Estimates, from a fitted model

For each compound: ML-estimated mean atomic volume [Å³/atom]; ML-estimated thermal conductivity λ [W/(m K)]; ML-estimated formation enthalpy [eV/atom]; ML-estimated Young modulus [GPa]
Na5EuW4O16 is 14.09 2.45 -2.5 80
Ge0.8IrSi0.2Ta is 16.98 7.5 -0.63 240
SnNiAs8 is 20.3 11.8 -0.09 110
Na3MnH5 is 12.79 3.37 -0.21 42
H7AlC2TeCl4 is 16.73 1.09 -0.62 11
BaTaF7 is 14.41 1.58 -3.8 58
CaSm is 38.2 20.4 -0.05 32
FH4NaNiO6S (P2_1/m, no. 11) is 9.73 1.76 -1.5 58
Gd3MnAl3Ge2 is 20.4 4.97 -0.71 130
SbMo2C6Br7O6 is 23.2 1.68 -0.65 16
LaErSe3 is 26.5 1.11 -2.2 76
EuSi1.6Pb0.4 is 23.1 6.0 -0.60 90
Ca3Sc2Ge3S12 is 22.4 1.77 -1.5 63
C0.92O0.08 (Fd-3m) is 8.39 80 -0.06 240
SrTa8O14 is 12.27 3.84 -2.8 240
S2N is 20.9 4.60 0.40 16
NaGe3RhH3O6 (P2_13, no. 198) is 12.89 1.80 -1.4 59
Ti5TlO8 is 11.68 2.28 -2.9 180
CeMn5 is 15.94 4.42 -0.13 110
MgNiH3 is 7.48 33.0 -0.23 130
K3LiGeO4 is 16.10 1.35 -2.0 47
Tb2Pt21B6 is 14.44 25.5 -0.49 190
K2Ga2Br6 is 32.3 0.69 -1.5 16
MnGe5Sb2O11 is 15.44 2.71 -1.7 73
TbZr3 is 24.8 13.0 -0.06 90
Ti0.99Ta0.01 (P6_3/mmc, no. 194) is 17.66 21.0 -0.02 120
PrH4Br3O11 is 13.33 1.11 -0.77 39
Ca3LaN2 is 24.5 19.8 -1.0 52
Cr2TeO3F2 is 12.64 3.30 -2.1 120
KDyGeO4 is 15.39 2.91 -2.8 100
BaCa3Co8Ge8 is 17.23 27.7 -0.43 130
Ba3LaScO6 (R-3c) is 17.74 1.17 -3.4 120